None of the values below was calculated or measured; each is a machine-learned estimate of what the named method would yield. Some random noise has been added.

For an overlayer of Pb (001) on lithium niobate-structured LiNbO₃ (112̄0) with magnesium impurities at 1.2e15 cm⁻² at the buried interface (remark: this method failed a lab check: a work of adhesion's change between two substrates), we find the ML-predicted r2SCAN+rVV10 film-substrate work of separation (including relaxation, with the impurity remaining on the surface where it is more stable) to be 1.4 J/m2.
The ML-predicted r2SCAN+rVV10 functional places the relaxed work of separation (impurity left on the energetically preferred surface) for an interface holding magnesium at 1/2 monolayer coverage between Re (0001) and ζ-Fe2N-structured Mo₂C (111) (remark: this method has passed no lab check, and failed one on pairs that react) at 3.2 J/m2.
The work of separation after relaxation obtained with ML-predicted r2SCAN+rVV10 for Pd (001) in contact with tungsten carbide-structured MoC (101̄0) across an interface containing oxygen at an areal density of 9.5 nm^-2 (remark: this method has passed no lab check, and failed one on pairs that react) is 1.49 J/m2.
[ML-predicted r2SCAN+rVV10] The work of adhesion (energy per area to part the interface into relaxed surfaces, leaving the impurity where the energy is lower) for the W (110)/TaN-terminated ε-Fe2N-structured Ta₂N (101̄1) stack with 0.55 ML of fluorine between the layers (remark: this method has passed no lab check, and failed one on pairs that react) is about 1.05 J/m2.
The short answer is that the ML-predicted r2SCAN+rVV10 relaxed adhesion energy (work per area to split the interface, minimized over which surface keeps the impurity) for RuAl (110) in contact with Mg-terminated cubic perovskite-structured KMgF₃ (001) across an interface containing an amount of sulfur equivalent to 3/4 ML (remark: this method failed a lab check: a work of adhesion's change between two substrates) is 0.4 J/m2.
The relaxed work of separation for the Fe (110)/Co-terminated FeSi-structured CoSi (111) junction incorporating 1.4e15 atoms/cm² of oxygen (remark: not checked against measurements), according to ML-predicted r²SCAN, is 1.5 J/m2.
In this work, the impurity-modified work of separation for the interface between Sn (100) and Al₂O₃ (0001) (corundum type) containing 3/4 ML of boron (remark: this method failed a lab check: a work of adhesion's change between two substrates) at the ML-predicted r2SCAN+rVV10 level is 1.1 J/m2.
The ML-predicted r²SCAN functional places the relaxed work of separation (impurity left on the energetically preferred surface) for RuAl (110) on aluminium diboride-structured ScB₂ (101̄1) with fluorine at 8.4 atoms per nm² between them (remark: not checked against measurements) at about 0.1 J/m2.
In this work, the relaxed interfacial work of separation for a film of Ti (0001) on rock salt-structured HfC (001) with an amount of carbon equivalent to 0.20 ML at the interface (remark: this method has passed no lab check, and failed one on pairs that react) at the ML-predicted r2SCAN+rVV10 level is 3.3 J/m2.
For reference, the ML-predicted r²SCAN work of adhesion (energy per area to part the interface into relaxed surfaces, leaving the impurity where the energy is lower) for the interface between Bi (0001) and zircon-structured YVO₄ (100) containing 3/4 ML of boron (remark: not checked against measurements) is about 0.0 J/m2.
The short answer is that the ML-predicted r2SCAN+rVV10 work of separation (relaxed separated slabs minus the joined interface, per unit area, with the impurity on its preferred side) for a layer of Pt (001) on a substrate of scheelite-structured SrMoO₄ (112) with 5.6e14 atoms/cm² of boron sandwiched between them (remark: this method failed a lab check: a work of adhesion's change between two substrates) is about 0.7 J/m2.
ML-predicted r2SCAN+rVV10 predicts the interfacial work of separation (both surfaces relaxed, impurity retained by the one that binds it more strongly) for La (111) in contact with MnP-structured PdSi (011) across an interface containing oxygen at an areal density of 4.3 nm^-2 (remark: this method has passed no lab check, and failed one on pairs that react) to be 2.6 J/m2.
For a system consisting of the In (101)/Sr-terminated cubic perovskite-structured SrMoO₃ (001) boundary decorated with 0.88 ML of hydrogen (remark: not checked against measurements), the ML-predicted r²SCAN impurity-modified work of separation is about 0.65 J/m2.
For the TiN (001)/TiSi₂ (001) (C49 type) junction incorporating 1/3 ML of carbon (remark: this method has passed no lab check, and failed one on pairs that react), the ML-predicted r2SCAN+rVV10 relaxed separation work (lower of the values for leaving the impurity on the film or on the substrate) is 1.10 J/m2.
